Properties predicted by machine learning for materials that may not exist:

Ba₂Pt₄GaAl₃ in #115 by ML-DFT (r2SCAN) → elastic modulus 46 GPa
Nb₂MoTc₂Co in #166 by ML-DFT (r2SCAN) → elastic modulus 224 GPa
Pt₅Cu₂Ge in #76 by ML-DFT (r2SCAN) → elastic modulus 166 GPa
La5ZnAu4 in P4/mmm by ML-DFT (r2SCAN) → elastic modulus 57 GPa
Rh2PdIn in P4/mmm by ML-DFT (r2SCAN) → elastic modulus 171 GPa
CaIn₃Ta₄ in #12 by ML-r2SCAN+rVV10 → elastic modulus 103 GPa
CaPdCu₄ in #187 by ML-DFT (r2SCAN) → elastic modulus 124 GPa
KCuPaSe3 in Fm-3m by ML-r2SCAN+rVV10 → elastic modulus 51 GPa
BaTi2Nb2O6 in I4/mmm by ML-DFT (r2SCAN) → elastic modulus 248 GPa
LiHf₃NiSe₆ in #166 by ML-DFT (r2SCAN) → elastic modulus 84 GPa
Co2IrSi in F-43m by ML-DFT (r2SCAN) → elastic modulus 214 GPa
Na2SnCl6 in Fm-3m by ML-r2SCAN+rVV10 → elastic modulus 22 GPa
MnScF7 in P21 by ML-r2SCAN+U → elastic modulus 100 GPa
Mg₂Sc₁₆AlInRh in #6 by ML-DFT (r2SCAN) → elastic modulus 76 GPa
BaGeC in #71 by ML-DFT (r2SCAN) → elastic modulus 65 GPa
Zn₂Au₃ in #139 by ML-DFT (r2SCAN) → elastic modulus 60 GPa
KVHTe₂O₇ in #11 by ML-r2SCAN+U → elastic modulus 55 GPa
Sn₂Ca₃PBr in #43 by ML-DFT (r2SCAN) → elastic modulus 54 GPa
BaIn₁₄Ni₁₄O₅₀ in #128 by ML-r2SCAN+U → elastic modulus 221 GPa
DyCu4Ag8 in I4/mmm by ML-DFT (r2SCAN) → elastic modulus 90 GPa
BiSI in #129 by ML-r2SCAN+D4 → elastic modulus 33 GPa
La₂AgIn₈ in #123 by ML-DFT (r2SCAN) → elastic modulus 67 GPa
CaAuInTc in #166 by ML-DFT (r2SCAN) → elastic modulus 73 GPa
Zn₁₆Ti₇NbO₃₂ in #12 by ML-DFT (r2SCAN) → elastic modulus 138 GPa
Cu₂ZnGeSe₂S₂ in #5 by ML-r2SCAN+rVV10 → elastic modulus 89 GPa
Cr₂P₂O₁₁ in #11 by ML-r2SCAN+U → elastic modulus 55 GPa
Ti₂Tc in #164 by ML-DFT (r2SCAN) → elastic modulus 177 GPa
SrMg4Ge2 in Cmmm by ML-DFT (r2SCAN) → elastic modulus 84 GPa
RhSrCu₂ in #123 by ML-DFT-PBEsol → elastic modulus 80 GPa
K₄ZnP₂ in #9 by ML-DFT (r2SCAN) → elastic modulus 21 GPa
CuMnBiTe3 in C2221 by ML-r2SCAN+rVV10 → elastic modulus 38 GPa
Li₄UO₅ in #87 by ML-r2SCAN+rVV10 → elastic modulus 140 GPa